Estimates, from a fitted model

For each compound: ML-estimated work function Φ [eV]; ML-estimated formation enthalpy [eV/atom]; ML-estimated temperature of fusion [kelvin]; ML-estimated Debye characteristic temperature [kelvins]
NbC2: 4.32 -0.34 3000 840
NdAgTeO: 4.46 -1.96 1600 220
FeOBr: 5.46 -1.25 1000 230
CH6ISnCl3: 4.72 -0.47 350 150
AlS2: 5.24 -1.06 1200 390
Co5Ge: 4.65 -0.09 1400 390
MgO4Te: 6.23 -1.88 1600 570
BiMnLi2TeO7: 5.05 -1.75 1300 420
cubic CH6NSiI3 [No. 221]: 4.69 -0.36 500 160
CoSnN2: 4.66 0.02 1500 450
H4AuC2N3O2: 5.32 -0.27 430 210
PdC0.288N0.672: 5.01 0.19 1000 240
NaEuP: 2.69 -1.05 1400 270
LiSnCl3 [Pm-3m]: 4.96 -1.48 500 200
Pt0.64Al0.36: 4.92 -0.91 1700 280
KB5.2164Si0.4536: 3.50 -0.19 2000 850
InSbSe4: 5.30 -0.35 870 170
F: 6.54 -0.22 78 160
Ba0.77Yb0.23B6: 3.13 -0.47 2700 700
Zr0.85Ta0.15Se2: 5.23 -1.39 1600 210
La0.25Sr0.75B6: 2.57 -0.45 2800 820
cubic CoB2 (cobalt diboride) [No. 225]: 5.12 -0.18 1800 780
cubic Cs2SiI6 [No. 225]: 4.84 -1.03 730 98
Pr0.94La0.06: 2.98 -0.06 1200 150